{"formula": "La6Si5", "sg": "P-31c", "case": "(10-11) surface", "xc": "ML-r2SCAN meta-GGA", "surface formation energy [J/m2]": 0.95}
{"formula": "RbBrCl2", "sg": "R-3m, no. 166", "xc": "ML-r2SCAN+rVV10", "hole effective mass mp* [m_0]": 2.42}
{"formula": "Sc5GeTe4", "sg": "I4/m, no. 87", "case": "migration of the Te vacancy, path: the easiest", "xc": "ML-r2SCAN on a learned potential's paths", "migration barrier [eV]": 1.76}
{"formula": "amorphous Bi54Si38Zr8 oxynitride with 6% N", "xc": "ML-r2SCAN with HSE06's shift", "remark": "a learned potential made the glass; this method failed a lab check", "estimated Eg (Tauc) [eV]": 3.67}